According to ML-r2SCAN with HSE06's shift, glassy Si₀.₆₁Ti₀.₂₂Hf₀.₁₇Ox (remark: a learned potential made the glass; this method failed a lab check) has a predicted Tauc gap of 4.66 eV. According to ML-r2SCAN with HSE06's shift, glassy Te₀.₇₅Sb₀.₁₃In₀.₁₂ (remark: a learned potential made the glass; this method failed a lab check) has a predicted Tauc gap of 0.63 eV. At the ML-r2SCAN with HSE06's shift level, glassy Zr₀.₄₉Ge₀.₄₁K₀.₁O₁.₈₅ (remark: a learned potential made the glass; this method failed a lab check) shows a predicted Tauc gap of 5.20 eV. At the ML-r2SCAN with HSE06's shift level, glassy Ta₀.₅₉Si₀.₃₁Zr₀.₁O₂.₂₉ (remark: a learned potential made the glass; this method failed a lab check) shows a predicted Tauc gap of 4.93 eV. At the ML-r2SCAN with HSE06's shift level, glassy titanium zirconium oxynitride (Ti₀.₇₆Zr₀.₂₄O₁.₈₂₅N₀.₁₁₇) (remark: a learned potential made the glass; this method failed a lab check) shows a predicted Tauc gap of 3.75 eV. According to ML-r2SCAN with HSE06's shift, amorphous Al71Ge16P9Si4 oxide (remark: a learned potential made the glass; this method failed a lab check) has a predicted Tauc gap of 5.13 eV. According to ML-r2SCAN with HSE06's shift, glassy Te₀.₉₅In₀.₀₅ (remark: a learned potential made the glass; this method failed a lab check) has a predicted Tauc gap of 0.50 eV. At the ML-r2SCAN with HSE06's shift level, amorphous Al84Zr11Si5 oxide (remark: a learned potential made the glass; this method failed a lab check) shows a predicted Tauc gap of 5.68 eV. According to ML-r2SCAN with HSE06's shift, amorphous As15Ga4Te81 (remark: a learned potential made the glass; this method failed a lab check) has a predicted Tauc gap of 0.59 eV. According to ML-r2SCAN with HSE06's shift, glassy Zr₀.₅₂W₀.₃La₀.₁₈O₂.₂₁ (remark: a learned potential made the glass; this method failed a lab check) has a predicted Tauc gap of 4.31 eV. According to ML-r2SCAN with HSE06's shift, amorphous Nb28S31Te41 (remark: a learned potential made the glass; this method failed a lab check) has a predicted Tauc gap of 1.22 eV. At the ML-r2SCAN with HSE06's shift level, glassy B₀.₆₉Al₀.₂₃Si₀.₀₈O₁.₅₄ (remark: a learned potential made the glass; this method failed a lab check) shows a predicted Tauc gap of 7.37 eV. According to ML-r2SCAN with HSE06's shift, glassy Ca₀.₇₇B₀.₁₆Al₀.₀₇Ox (remark: a learned potential made the glass; this method failed a lab check) has a predicted Tauc gap of 4.98 eV. At the ML-r2SCAN with HSE06's shift level, glassy niobium hafnium oxynitride (Nb₀.₅₆Hf₀.₄₄O₁.₀₄₇N₀.₈₂₂) (remark: a learned potential made the glass; this method failed a lab check) shows a predicted Tauc gap of 2.99 eV. At the ML-r2SCAN with HSE06's shift level, glassy Se₀.₄₇In₀.₄Si₀.₁₃ (remark: a learned potential made the glass; this method failed a lab check) shows a predicted Tauc gap of 0.81 eV. According to ML-r2SCAN with HSE06's shift, amorphous Al56Si44 oxynitride with 12% N (remark: a learned potential made the glass; this method failed a lab check) has a predicted Tauc gap of 5.77 eV. At the ML-r2SCAN with HSE06's shift level, amorphous Si46B29Al25 oxide (remark: a learned potential made the glass; this method failed a lab check) shows a predicted Tauc gap of 7.11 eV. According to ML-r2SCAN with HSE06's shift, glassy Ta₀.₅₇Te₀.₄₃O₂.₂₉ (remark: a learned potential made the glass; this method failed a lab check) has a predicted Tauc gap of 4.02 eV. According to ML-r2SCAN with HSE06's shift, glassy tin silicon oxynitride (Sn₀.₅₄Si₀.₄₆O₀.₈N₀.₈) (remark: a learned potential made the glass; this method failed a lab check) has a predicted Tauc gap of 2.78 eV. At the ML-r2SCAN with HSE06's shift level, glassy Al₀.₄₇Ti₀.₄₇Si₀.₀₆O₁.₇₇ (remark: a learned potential made the glass; this method failed a lab check) shows a predicted Tauc gap of 4.22 eV. At the ML-r2SCAN with HSE06's shift level, glassy silicon magnesium oxynitride (Si₀.₉₃Mg₀.₀₇O₀.₀₆₅N₁.₂₄₃) (remark: a learned potential made the glass; this method failed a lab check) shows a predicted Tauc gap of 4.56 eV. At the ML-r2SCAN with HSE06's shift level, glassy Hf₀.₄₂Sc₀.₃₉La₀.₁₉O₁.₇₁ (remark: a learned potential made the glass; this method failed a lab check) shows a predicted Tauc gap of 5.44 eV. According to ML-r2SCAN with HSE06's shift, glassy Sr₀.₂₈La₀.₂₆Si₀.₂₆Hf₀.₂O₁.₅₉ (remark: a learned potential made the glass; this method failed a lab check) has a predicted Tauc gap of 5.70 eV. At the ML-r2SCAN with HSE06's shift level, glassy B₀.₄₇Zn₀.₃₉P₀.₁₄O₁.₄₅ (remark: a learned potential made the glass; this method failed a lab check) shows a predicted Tauc gap of 5.12 eV.